Mg3Pd2Al7 (R3)
functional: ML-r²SCAN
predicted bandgap: 0.00 eV